Estimates, from a fitted model

For each compound: ML-estimated mean atomic volume [Å³/atom]; ML-estimated highest phonon frequency [cm^-1]
AuNdP (gold neodymium phosphide): 21, 260
K₄CaV₆H₈O₂₂ (P2₁/c): 13.2, 2000
AsFeNdS: 19.7, 320
Na4As21I: 27, 290
Sr₂CaSe₃ (strontium calcium selenide): 29, 200
GdCu₆Ge₆ (gadolinium copper germanide): 15.5, 290
SeI: 36, 230
intermetallic Mg₅Ir₂: 18.1, 330